Formula, Method, Remark, Interfacial work of separation [J m⁻²]
orthorhombic Sr2Si(010) on an orthorhombic InSbS3(001) substrate, ML-r²SCAN+rVV10, this method failed a lab check, 1.3